Compound  Space group  Functional  Remark  Result
lanthanum indium oxide  Pnma  ML-r2SCAN  -  ε_∞ (r2SCAN) 4.51
zinc tungsten oxide  Pbcn  ML-HSE06  -  clamped-ion dielectric permittivity ε(∞) 4.67
MgIn2SnN4  Pc  ML-r2SCAN+rVV10  -  incompressibility 141 GPa
Si0.61Al0.39O0.722N0.722 glass  -  ML-r2SCAN+rVV10  a learned potential made the glass  material density 2.92 g/cm^3
H8C14I3Br3  Pmn2_1  ML-r2SCAN+rVV10  -  estimated E_g 2.48 eV
In2Ni15SnPt4Au2  Fm-3  ML-r2SCAN  -  ħω_p 3.44 eV
LaRh3/zinc telluride (110) Schottky junction  -  ML-r2SCAN  -  interfacial energy σ -0.40 J m-2
Fe2TeSeS  Cc  ML-r2SCAN  -  ε_∞ (r2SCAN) 12.3